Estimates, from a fitted model

# ML-estimated band gap [eV]; ML-estimated highest optical mode frequency [cm^-1]; ML-estimated thermal conductivity [W/(m K)]; ML-estimated modulus of compression [GPa]; ML-estimated volume per atom [Å^3]
Hg0.8Zn0.2S, 1.1, 334, 0.89, 60, 24
K₂TiCu₁.₉₂Ag₀.₀₈S₄, 2.1, 431, 1.39, 35.8, 22
CaY2Se4, 2.4, 234, 2.04, 58, 27
Cu3 Na1 S6 Sn2, 1.4, 372, 1.44, 56, 21
Br12 Cs4 Pb1 Sn3 (#62), 1.8, 142, 0.309, 16.5, 39
Hg3 N4 W1, 1.8, 912, 3.29, 88, 16.0
Rb4(ZrS5)3, 2.5, 491, 1.41, 26.0, 26
LiSb3SeTe4, 0.49, 219, 0.71, 33.7, 29
SiS0.3Mo1.7O8, 3.1, 1187, 3.58, 40.3, 13.6
MgSe0.6S0.4, 4.6, 295, 3.56, 66, 19.5
K1 N3 Si2 (#36), 5.4, 1027, 17.2, 175, 11.7
Al1 B14 P1, 2.4, 1136, 21.4, 178, 8.4
Cu₀.₅₅Ag₀.₄InS₀.₄Te₁.₆, 1.0, 291, 0.94, 44.1, 29
Ba2 F2 Ge4 O9, 5.0, 911, 2.43, 81, 14.0
Cu1.72Ni0.28O, 2.4, 618, 3.72, 118, 12.4
H₂CClBr, 5.5, 2798, 1.33, 8.0, 17.6